Task: estimate the ML-r2SCAN, quasi-harmonic to first order result for Ce$_{4}$Ni$_{3}$Pt (Pmm2, No. 25).
Answer: mean linear thermal expansion coefficient at 300 K from r2SCAN 10.7 ×10⁻⁶ K⁻¹

Q: What does ML-r2SCAN, quasi-harmonic to first order give for Al$_{4}$TaNb$_{3}$O$_{16}$ (C2/m, No. 12)?
A: The mean linear thermal expansion coefficient at 300 K from r2SCAN is 3.5 ×10⁻⁶ K⁻¹.

Task: estimate the ML-r2SCAN, quasi-harmonic to first order result for CaV$_{2}$B$_{6}$ (Immm, No. 71).
Answer: mean linear thermal expansion coefficient at 300 K from r2SCAN 6.2 ×10⁻⁶ K⁻¹

Task: estimate the ML-r2SCAN, quasi-harmonic to first order result for NaFeNi$_{4}$Ge$_{2}$O$_{11}$ (Cm, No. 8).
Answer: mean linear thermal expansion coefficient at 300 K from r2SCAN 7.4 ×10⁻⁶ K⁻¹

Task: estimate the ML-r2SCAN+rVV10, quasi-harmonic to first order result for Y$_{4}$ScCr$_{12}$ (Im$\bar{3}$m, No. 229).
Answer: mean linear thermal expansion coefficient at 300 K from r2SCAN 12.2 ×10⁻⁶ K⁻¹

Task: estimate the ML-r2SCAN, quasi-harmonic to first order result for La$_{4}$Ta$_{3}$GaRe$_{2}$WC$_{2}$ (P4/mmm, No. 123).
Answer: mean linear thermal expansion coefficient at 300 K from r2SCAN 6.2 ×10⁻⁶ K⁻¹

Task: estimate the ML-r2SCAN, quasi-harmonic to first order result for TbB3O6 (Ibam).
Answer: mean linear thermal expansion coefficient at 300 K from r2SCAN 4.1 ×10⁻⁶ K⁻¹

Q: What does ML-r2SCAN+rVV10, quasi-harmonic to first order give for Cs$_{2}$Li$_{2}$Sc$_{10}$O$_{17}$ (C2/c, No. 15)?
A: The mean linear thermal expansion coefficient at 300 K from r2SCAN is 9.9 ×10⁻⁶ K⁻¹.

Task: estimate the ML-r2SCAN result for AgZn3 (P63/mmc).
Answer: direction-averaged coefficient of linear thermal expansion (CLTE) at 300 K 22.6 ×10⁻⁶ K⁻¹

Q: What does ML-r2SCAN, quasi-harmonic to first order give for Ta$_{6}$GeC$_{3}$ (P2$_{1}$/m, No. 11)?
A: The mean linear thermal expansion coefficient at 300 K from r2SCAN is 5.6 ×10⁻⁶ K⁻¹.

Task: estimate the ML-r2SCAN, quasi-harmonic to first order result for YScGeO$_{5}$ (C222$_{1}$, No. 20).
Answer: mean linear thermal expansion coefficient at 300 K from r2SCAN 5.4 ×10⁻⁶ K⁻¹

Task: estimate the ML-r2SCAN, quasi-harmonic to first order result for V$_{3}$AlB$_{8}$ (P6/mmm, No. 191).
Answer: mean linear thermal expansion coefficient at 300 K from r2SCAN 6.7 ×10⁻⁶ K⁻¹